a-HfSiO4/crystalline Ti3WC4 interface, interfacial oxygen 7 nm⁻² | ML-DFT-r2SCAN (remark: a learned potential made the glass) | W_sep (unrelaxed): 1.49 J/m²
a-ZrO2/Ga3Cu interface, interfacial oxygen 4.5 nm⁻² | ML-DFT-r2SCAN (remark: a learned potential made the glass) | W_sep (unrelaxed): 2.63 J/m²
a-HfO2/FeNb interface, interfacial oxygen 2 nm⁻² | ML-DFT-r2SCAN (remark: a learned potential made the glass) | W_sep (unrelaxed): 3.23 J/m²
crystalline NbZrN2 on amorphous ZrO2 with 2 O/nm² between them | ML-DFT-r2SCAN (remark: a learned potential made the glass) | W_sep (unrelaxed): 4.35 J/m²
a-ZrO2/Cu3Co interface | ML-DFT-r2SCAN (remark: a learned potential made the glass) | W_sep (unrelaxed): 1.30 J/m²
a-HfO2/crystalline Mo3MgC4 interface | ML-DFT-r2SCAN (remark: a learned potential made the glass) | W_sep (unrelaxed): 2.01 J/m²
a-HfO2/Co3Ba interface | ML-DFT-r2SCAN (remark: a learned potential made the glass) | W_sep (unrelaxed): 1.93 J/m²
a-HfO2/crystalline Mo3TaC4 interface, interfacial oxygen 2 nm⁻² | ML-DFT-r2SCAN (remark: a learned potential made the glass) | W_sep (unrelaxed): 3.04 J/m²